At the ML-r2SCAN meta-GGA level, Rh/Pt site exchange in hexagonal Y3Pt13Rh2 in #191 (charge: 0) shows an antisite pair formation energy (nearby sites) of 0.03 eV.
At the ML-r2SCAN meta-GGA level, Mg/Ti site exchange in tetragonal Mg2TiO4 in #91 (charge: 0) shows an antisite pair formation energy (nearby sites) of 0.74 eV.
At the ML-r2SCAN meta-GGA level, S/Se site exchange in cubic Ce3SeS3 in #214 (charge: 0) shows an antisite pair formation energy (nearby sites) of 0.05 eV.
According to ML-r2SCAN meta-GGA, Zn/V site exchange in trigonal V9Zn3Si2Ir4 in #164 (charge: 0) has an antisite pair formation energy (nearby sites) of 0.42 eV.